A fitted model's guesses for materials that may not exist (not calculations):

We ran ML-r2SCAN+D3 on amorphous As23Ge6Se66S5 (remark: a learned potential made the glass) and found that its estimated band gap excluding tail states is 1.72 eV.

When a Va_Ti (q = 0) center in Ti-Ta-Os compound Ti4TaOs in C2/m (Ti-rich regime) is calculated with ML-r2SCAN+rVV10, the E_form is 2.71 eV.